Learned estimates of DFT results for real and hypothetical materials

Ni₂CdO₃(010) surface in No. 9 by ML-r²SCAN => ionization potential (IP) 4.87 eV
ordered CsTe₀.₅Se₁.₅ in No. 14 by ML-r²SCAN+rVV10 => estimated bandgap energy 2.03 eV
film of trigonal MgCl₂(0001) on orthorhombic perovskite NaMgF₃(001) by ML-r²SCAN+rVV10 (remark: this method failed a lab check) => interface separation energy 0.17 J/m²
SrZn2O3 in Cmc21, temperature: 300 by ML-r²SCAN => κ_L (avg., isotopically pure, 300 K, r2SCAN-BTE) 4.9 W/m-K
La₂RuC(013) surface in No. 71 by ML-BEEF-vdW, on RPBE's structures => O adsorption energy (BEEF-vdW) -2.71 eV
a-Al₂O₃-SiO₂-SrO (molar ratio 25.8:50.3:23.9) by ML-r²SCAN (remark: a learned potential made the glass) => formation energy per atom (ΔE_f) -3.12 eV atom⁻¹
CdHg₂Se₃ in No. 44 by ML-r²SCAN+rVV10 => average electron effective mass 0.050 mₑ
CaScSi₃(010) surface in No. 69 by ML-r²SCAN => workfunction 3.15 eV
Zr2In3Fe18SiGe3 in Cmcm by ML-r²SCAN => formation energy from the elements -0.10 eV atom⁻¹
Mg₂InPN₄ in No. 31, Ba(Mg) by ML-DD-RSH-CAM (remark: further charges may be stable) => (1-/0) charge transition level above the VBM 4.16 eV
Zn(NaSeO₃)₂ in No. 58 by ML-r²SCAN => K_0 52 GPa
Mn₃CrSe₆ in No. 148 by ML-r²SCAN => K_0 54 GPa
SrIrSi(001) surface in No. 129 by ML-r²SCAN+rVV10 => workfunction 2.80 eV
Cu2CdP8 in P1, (010) surface by ML-r²SCAN => ionization potential (IP) 4.94 eV
K₂RbB₂Br₁₀Cl in No. 1 by ML-r²SCAN => ε_∞ (r2SCAN) 2.91
Sr₂YMn₄TlPd₂O₁₄ in No. 123 by ML-r²SCAN+U => estimated bandgap energy 0.00 eV
BeHgSi₂As₄ in No. 82 by ML-HSEsol (remark: without LO-TO splitting) => highest-frequency Γ mode without LO–TO splitting 492 cm-1
Ru in Al at 800 K by ML-r²SCAN => grain-boundary segregation free energy ΔG_seg -0.47 eV
UFeBa₂(110) surface in No. 11 by ML-r²SCAN => E_surf 0.36 J/m²
fcc Th(100) on top of orthorhombic RbO(011) by ML-r²SCAN+rVV10 with HSE06 band edges (remark: this method failed a lab check) => Schottky barrier Φ_n 2.41 eV
amorphous Ge29As26Te17Se28 by ML-r²SCAN with HSE06's shift (remark: a learned potential made the glass; this method failed a lab check) => estimated Tauc gap energy E_T 0.85 eV
Sr5RhAu2 in I4, neutral Sr vacancy, Sr-rich by ML-r²SCAN => formation energy 1.43 eV
Cs₂MgSiCl₆ in No. 164 by ML-r²SCAN+U+rVV10 => hole mass 2.73 mₑ
a-S₆₂As₂₀Ti₁₈ by ML-r²SCAN with HSE06's shift (remark: a learned potential made the glass; this method failed a lab check) => estimated Tauc gap energy E_T 1.76 eV